Estimates from a network trained on simulations for real and hypothetical materials (not simulated directly).

When In0.875Al0.125As/Al0.375Ga0.625As on GaSb(001) is calculated with ML-HSE06 + SOC (remark: this method failed a lab check), the electron barrier from the first layer into the second layer is 0.4 eV.